Task: estimate the ML-r²SCAN result for YZnAl4 (Cmcm).
Answer: N(EF) 0.358 per eV per atom